Estimated by a model fitted to DFT

Formula, Method, Remark, Ideal work of separation [J m-2]
Pbam Ru5Si3(010) on R-3m NaLuS2(0001), ML-r2SCAN+rVV10, this method failed a lab check: work of separation, 0.79
C2/m NbAs2(001) on Immm Nb3B4(001), ML-r2SCAN+rVV10, -, 3.99
Fdd2 PdF4(010) on P3221 SiO2(10-10), ML-r2SCAN+rVV10, -, 2.62
film of Cu(100) on TaSe3(001), ML-r2SCAN+rVV10, -, 1.46
film of KI(100) on Ba2OTe(001), ML-r2SCAN+rVV10, -, 0.39
film of TaSi2(0001) on Mo2GaC(0001), ML-r2SCAN+rVV10, -, 5.29
film of Ho(10-10) on NbSb2(20-1), ML-r2SCAN+rVV10, -, 2.49
film of BeS(110) on BaSe(100), ML-r2SCAN+rVV10, -, 0.35
film of Lu(10-11) on Ti2GaN(0001), ML-r2SCAN+rVV10, -, 3.38
Im-3m Ra(110) on Fd-3m LiGa(110), ML-r2SCAN+rVV10, -, 1.07
film of Nb3Pt(110) on tetragonal MoO2(001), ML-r2SCAN+rVV10, -, 3.63
film of LaTe(100) on Rb2O(110), ML-r2SCAN+rVV10, this method failed a lab check: work of separation, 1.17
I4/mmm Pt2Si(100) on Pnnm InS(010), ML-r2SCAN+rVV10, this method failed a lab check: work of separation, 1.45
film of CoSi2(110) on CuScO2(11-20), ML-r2SCAN+rVV10, this method failed a lab check: work of separation, 1.44
film of ScRh3(110) on Mg(0001), ML-r2SCAN+rVV10, -, 3.28
film of Cu2MgSiSe4(010) on CaMg2As2(10-11), ML-r2SCAN+rVV10, -, 0.44
P63/mmc V2AlC(0001) on Ima2 Ca2Al2O5(010), ML-r2SCAN+rVV10, this method failed a lab check: work of separation, 2.4
Pmmn CuTe(001) on P63/mcm Zr5Al3C(10-11), ML-r2SCAN+rVV10, -, 1.77
film of Al(111) on CoGe(001), ML-r2SCAN+rVV10, -, 3.44
film of MoSi2(001) on Fe(110), ML-r2SCAN+rVV10, -, 4.48
film of MnPd(110) on ZnSe(110), ML-r2SCAN+rVV10, this method failed a lab check: work of separation, 1.3
film of YH2(110) on MgCl2(0001), ML-r2SCAN+rVV10, this method failed a lab check: work of separation, 0.5
film of RbCl(110) on TbAsO4(100), ML-r2SCAN+rVV10, -, 0.59
Fd-3m LaRh2(110) on Pnma GdAlO3(100), ML-r2SCAN+rVV10, this method failed a lab check: work of separation, 1.88